Q: What does ML-LDA give for the (211) surface plane of cubic Gd7V in Fm-3m?
A: The surface energy γ is 1.11 J m-2.

Q: What does ML-r2SCAN give for the (001) surface plane of orthorhombic Ca4Co2AgSe7 in Imm2?
A: The surface energy γ is 0.48 J m-2.

Task: estimate the ML-r2SCAN result for the (110) surface plane of orthorhombic Zn2TaN3 in Cmc21.
Answer: surface energy γ 1.53 J m-2

Task: estimate the ML-r2SCAN+rVV10 result for the (11-20) surface of CaMg2Ti3N6 in P3m1.
Answer: surface energy γ 1.79 J m-2

Task: estimate the ML-r2SCAN result for the (20-1) surface plane of monoclinic CsCdAt2Cl in P21/m.
Answer: surface energy γ 0.10 J m-2

Task: estimate the ML-r2SCAN result for the (10-10) surface of Fe53P in R32.
Answer: surface energy γ 2.39 J m-2

Task: estimate the ML-r2SCAN result for the (104) surface plane of orthorhombic Mg2RhP in Amm2.
Answer: surface energy γ 0.96 J m-2

Q: What does ML-r2SCAN give for the (010) surface plane of monoclinic MoReSi2 in P21?
A: The surface energy γ is 2.42 J m-2.

Q: What does ML-r2SCAN give for the (001) surface plane of tetragonal ScTaO4 in I41/a?
A: The surface energy γ is 1.05 J m-2.

Q: What does ML-r2SCAN give for the (111) surface plane of monoclinic CuFeS2 in Cm?
A: The surface energy γ is 0.52 J m-2.

Q: What does ML-r2SCAN give for the (210) surface plane of tetragonal NdOs4B4 in P42/n?
A: The surface energy γ is 2.39 J m-2.

Task: estimate the ML-r2SCAN+rVV10 result for the (010) surface plane of monoclinic NdTh2Sb3Te in Cc.
Answer: surface energy γ 1.08 J m-2

Task: estimate the ML-r2SCAN result for the (20-21) surface plane of hexagonal W3MoS8 in P-6m2.
Answer: surface energy γ 1.40 J m-2

Task: estimate the ML-r2SCAN result for the (103) surface plane of tetragonal Mg2Au3Bi in P4/mmm.
Answer: surface energy γ 0.62 J m-2

Q: What does ML-r2SCAN+rVV10 give for the (11-1) surface plane of monoclinic C14H14Br2N4Pb in P2/c?
A: The surface energy γ is 0.14 J m-2.

Task: estimate the ML-r2SCAN result for the (0001) surface of Ge8O2N3 in R-3m.
Answer: surface energy γ 0.21 J m-2